Estimated by a model fitted to DFT

I4/mcm CoSn2(101) on P63/mcm Ta5N6(10-10)
functional: ML-predicted r²SCAN+rVV10
work of separation W_sep: 2.6 J m-2

TbAs(100) (Fm-3m) on FeAs2(010) (Pnnm)
functional: ML-predicted r²SCAN+rVV10
remark: this method failed a lab check: work of separation
work of separation W_sep: 0.8 J m-2

Cs(110) (Im-3m) on ZnGa2O4(110) (Fd-3m)
functional: ML-predicted r²SCAN+rVV10
remark: this method failed a lab check: work of separation
work of separation W_sep: 1.2 J m-2

Pm-3m LuPd(100) on I41md NbAs(103)
functional: ML-predicted r²SCAN+rVV10
work of separation W_sep: 3.1 J m-2

GaAs(110) (F-43m) on Cs2PtCl6(110) (Fm-3m)
functional: ML-predicted r²SCAN+rVV10
work of separation W_sep: 0.3 J m-2

TlF(001) (Pbcm) on SiS2(100) (Ibam)
functional: ML-predicted r²SCAN+rVV10
work of separation W_sep: 0.2 J m-2

Ga4GeO8(001) (C2/m) on PbZrO3(001) (Pbam)
functional: ML-predicted r²SCAN+rVV10
work of separation W_sep: 1.8 J m-2

HfH2(112) (I4/mmm) on ZrTe2(0001) (P-3m1)
functional: ML-predicted r²SCAN+rVV10
work of separation W_sep: 1.1 J m-2